ML estimates for real and hypothetical materials.

Calculations on strontium lutetium aluminum oxide (Sr$_{6}$Lu$_{2}$Al$_{4}$O$_{15}$) (C2, #5) (300 K) with ML-DFT-r2SCAN yield a median mean free path of heat-carrying phonons of 6 nm.
With ML-DFT-r2SCAN, we obtain for intermetallic V$_{4}$W$_{4}$Mo$_{3}$ (I4/mmm, #139) a maximum atomic magnetic moment μ$_{max}$ of 0.6 μB.